Machine-learning estimates, not calculations

The nearest-neighbour configuration of one Bi atom in place of a host Si atom and N occupying one C site in 4H-SiC was studied in ML-HSE06, where its complex binding energy for total charge +2 equals -0.47 eV.